Machine-learning estimates, not calculations

| formula | theory | remark | separation work [J/m^2] |
|---|---|---|---|
| P41212 TeO2(100) with a Pnma Co2Si(100) overlayer | surrogate r2SCAN+rVV10 | this method failed a lab check: work of separation | 1.8 |
| P-3m1 Ba5Nb4O15(0001) with an I4/mmm ZrH2(101) overlayer | surrogate r2SCAN+rVV10 | this method failed a lab check: work of separation | 0.5 |
| Amm2 BaTiO3(010) with an Immm Ti3B4(001) overlayer | surrogate r2SCAN+rVV10 | this method failed a lab check: work of separation | 1.9 |
| Fm-3m Al(110) with a R32 Ni3S2(10-11) overlayer | surrogate r2SCAN+rVV10 | - | 1.9 |